ML-r²SCAN gives a neutral vacancy on the hydrogen sublattice in KCl2F12H (space group I4/mcm) (hydrogen-rich environment) a ΔEf of 3.45 eV.
ML-r²SCAN predicts that a neutral vacancy on the nitrogen sublattice in tungsten molybdenum nitride (WMo2N6) (space group P1) (nitrogen-rich environment) has a ΔEf of 0.63 eV.
ML-r²SCAN predicts that a neutral vacancy on the niobium sublattice in iron niobium boride (Fe2Nb3B) (space group P-3m1) (niobium-rich environment) has a ΔEf of 2.90 eV.
ML-r²SCAN gives a neutral vacancy on the oxygen sublattice in ThYO2N (space group Ibca) (oxygen-rich environment) a ΔEf of 6.87 eV.
ML-r²SCAN gives a neutral vacancy on the oxygen sublattice in MgCa3S4O16 (space group P2) (oxygen-rich environment) a ΔEf of 2.54 eV.
ML-r²SCAN predicts that a neutral vacancy on the phosphorus sublattice in calcium magnesium zinc phosphide (CaMgZnP2) (space group P2/m) (phosphorus-rich environment) has a ΔEf of 3.57 eV.
ML-r²SCAN gives a neutral vacancy on the oxygen sublattice in GeRe2O6 (space group P-31m) (oxygen-rich environment) a ΔEf of 4.65 eV.
ML-HSE06 predicts that a neutral vacancy on the oxygen sublattice in TaLiSiO5 (space group C2/c) (oxygen-rich environment) has a ΔEf of 6.18 eV.